Surrogate-model predictions

The Ag_Ge-Sn_Ge complex in germanium was studied in ML-predicted HSE06, where its binding energy (positive if they attract) (between neutral defects) equals 0.17 eV.
C on Si's site next to S on O's site in hafnon, HfSiO4 was studied in ML-estimated HSE06, where its binding energy of the neutral pair equals 1.64 eV.
Within ML-predicted HSE06, the nearest-neighbour configuration of one Ni atom in an interstitial position and one Re atom in place of a host Ga atom in zinc-blende GaAs (F-43m) (remark: shallow levels aren't counted) is found to have a E(0/-1) − E_VBM of 1.18 eV.
Within ML-estimated HSE06, the Fe_W-S_Se complex in bulk 2H-WSe2 is found to have a pair binding energy at total charge 0 of 0.07 eV.
Interstitial C adjacent to a single Na atom replacing Hf in HfO2 (Pca21) was studied in estimated HSE06 (remark: shallow levels aren't counted), where its ε(-3/-5) − E_V equals 4.44 eV.
Li on Zr's site next to interstitial H in Hf0.5Zr0.5O2 in hafnia's polar orthorhombic form, with Hf and Zr in alternate (001) planes was studied in surrogate HSE06 (remark: shallow levels aren't counted), where its charge transition level (+1/0) below the conduction band minimum equals 4.72 eV.
Within surrogate HSE06, a complex of the Ti vacancy and a vacancy on the Ti site in anatase TiO2 (I41/amd) is found to have a neutral complex dissociation energy of 0.9 eV.
The Cl_i-Co_i pair in zinc-blende ZnS was studied in ML-predicted HSE06 (remark: shallow levels aren't counted), where its thermodynamic +3/+2 level above the valence band equals 0.01 eV.
A single Li interstitial immediately neighbouring an interstitial Ni atom in diamond (C) was studied in ML-predicted HSE06 (remark: shallow levels aren't counted), where its 0/-1 thermodynamic level (from VBM) equals 4.54 eV.
Within ML-predicted HSE06, a complex of one Mo atom in place of a host Ga atom and Zn on the Ga sublattice at nearest-neighbour separation in β-Ga2O3 (C2/m) is found to have an association energy for Mo_Ga(+2) + Zn_Ga(-1) → Mo_Ga–Zn_Ga(+1) of 0.92 eV.
Ta(i)(+1) in ZrO2 (monoclinic) was studied in estimated HSE06, where its migration barrier equals 2.73 eV.
Li at a site normally held by In paired with the Si-on-O substitution at nearest-neighbour distance in bixbyite In2O3 was studied in estimated HSE06, where its neutral-state association energy equals 5.37 eV.
The Mg_La substitutional defect immediately neighbouring N substituting for O in A-La2O3 was studied in ML-estimated HSE06 (remark: shallow levels aren't counted), where its E(-1/-2) − E_VBM equals 2.56 eV.
Ta(i) with charge +3 in fluorite CaF2 was studied in ML-predicted r2SCAN, where its migration energy equals 2.63 eV.
Within surrogate HSE06, a single Cl atom replacing O in the first coordination shell of Li substituting for Al in α-Al2O3 is found to have a binding energy, neutral complex from neutral partners of 8.57 eV.
Cl on N's site next to N on B's site in bulk hexagonal BN was studied in estimated HSE06 (remark: shallow levels aren't counted), where its transition level above valence band (+2/+1) equals 1.52 eV.
A complex of C at a substitutional site and an interstitial vanadium atom in elemental silicon (Si) was studied in ML-predicted HSE06, where its binding energy (positive if they attract) (between neutral defects) equals 0.26 eV.
A nearest-neighbor pair of a S atom occupying an O site and a Li_Be substitution in wurtzite BeO (P63mc) was studied in surrogate HSE06, where its binding energy (Fermi level at mid-gap) equals 0.03 eV.
P on the O site next to interstitial O in InGaZnO4 (P2/m) (an ordered alloy) was studied in ML-HSE06, where its binding energy (positive if they attract) (between neutral defects) equals 1.12 eV.
Within surrogate HSE06, a C vacancy beside a Ge_C substitution in 4H-SiC (P63mc) is found to have a pair binding energy at total charge -2 of 1.33 eV.
Within ML-estimated HSE06, Y on the Si site next to an extra, interstitial Fe atom in α-quartz SiO2 is found to have a binding energy of the pair in charge state -1 of 0.55 eV.
Within estimated HSE06, a Si atom occupying a W site paired with the S vacancy in bulk 2H-WS2 is found to have a binding energy for E_F pinned at mid-gap of 0.51 eV.
Within surrogate HSE06, the Nb_Ti-Ta_Ti pair in tetragonal SrTiO3 is found to have a binding energy (Fermi level at the host's own trapped hole's level) of -0.14 eV.
C_i in the -2 charge state in zircon, ZrSiO4 was studied in ML-HSE06, where its activation energy for migration equals 1.36 eV.